At the ML-r²SCAN level, Ca3La2Ta2Nb3Ga15 (P4mm, No. 99) shows a resistivity times mean free path along worst axis of 91 ×10⁻¹⁶ Ω m².
According to ML-r²SCAN, CeMg2Zn20Rh (P4/mmm, No. 123) has a resistivity times mean free path along worst axis of 26.3 ×10⁻¹⁶ Ω m².